A machine-learned model estimated all of the following values to approximate the stated functional; they are not calculations or measurements. Some random noise has been added.

In the case of the Ca-on-La substitution paired with Si occupying one O site at nearest-neighbour distance in rhombohedral LaAlO3, the pair binding energy (neutral charge states, negative if unbound) from ML-predicted HSE06 is 1.6 eV.
The ML-predicted HSE06 data give the neutral-pair binding energy for H on the Te sublattice and substitutional Cu on the Cd site side by side in CdTe as 0.47 eV.
For the neutral-pair binding energy (positive when the pair is more stable than its separate neutral parts) of a defect pair in bulk 2H-WS2 with Sn on the W sublattice next to an interstitial Mo atom, ML-predicted HSE06 yields about 1.7 eV.
Result for the Zn vacancy paired with interstitial Mn at nearest-neighbour distance in zinc-blende ZnTe, ML-predicted HSE06 level, pair binding strength (energy by which the neutral pair lies below its separate neutral constituents): 3.6 eV.
For a system consisting of Br on the O sublattice next to one Sn atom in place of a host Ga atom in β-Ga2O3 (remark: all defects neutral), the ML-predicted HSE06 binding energy is -0.12 eV.
For the first-neighbour pair formed by the Cu_i defect and Cl on the S sublattice in MoS2 (P63/mmc), ML-predicted HSE06 gives the defect binding energy (pair and separate parts all uncharged, positive means bound) as about 0.4 eV.
In the ML-predicted HSE06 description of substitutional F on the O site with Pt substituting for Si as its nearest neighbour in SiO2 (P3221), the binding energy (separated minus paired, all defects neutral) is 6.2 eV.
Within ML-predicted HSE06, the defect-defect binding energy for a single Fe adatom with substitutional Ge on the Te site as its nearest neighbour in monolayer MoTe2 (remark: all defects neutral) comes to 1.4 eV.
Property: binding energy (cost of moving the two defects far apart, all species neutral); system: the Sb-on-S substitution directly beside an adsorbed Cr atom in monolayer MoS2; ML-predicted HSE06 value: about 1.6 eV.
The predicted pairing energy (isolated neutral defects minus neutral pair, positive if bound) for a complex of Nb substituting for Te and Cu at a site normally held by Te at nearest-neighbour separation in monolayer MoTe2, using ML-predicted HSE06, is about 0.76 eV.
With the ML-predicted HSE06 functional, the binding energy (neutral pair relative to its separate neutral parts, positive if bound) for a pair of adjacent defects in Al2O3 (C2/m) comprising the S_O substitutional defect and an extra Mn atom between lattice sites works out to 0.4 eV.
Turning to Ta at a site normally held by B immediately neighbouring the F interstitial in zinc-blende BAs, the ML-predicted HSE06 pair binding energy (neutral charge states, negative if unbound) amounts to 3.5 eV.
The ML-predicted HSE06 pair dissociation energy (energy needed to split the neutral pair into isolated neutral defects) for Cu occupying one Zn site and a single Si atom replacing Zn on neighbouring sites in wurtzite ZnO is 2.65 eV.
The short answer is that the ML-predicted HSE06 binding energy (energy released when two neutral defects form a neutral pair) for a single Si atom replacing W and one Cr atom in place of a host W atom side by side in bulk 2H-WSe2 is 0.6 eV.
For zinc-blende GaAs with Cd substituting for Ga sitting right next to C on the As sublattice, the ML-predicted HSE06 pair stabilization energy (energy saved by combining two neutral defects into a neutral complex) is 0.3 eV.
With ML-predicted HSE06, the pair binding energy (neutral charge states, negative if unbound) for the nearest-neighbour pair of Mg at a site normally held by Ti and one Ag atom in an interstitial position in SrTiO3 (I4/mcm) is 3.4 eV.
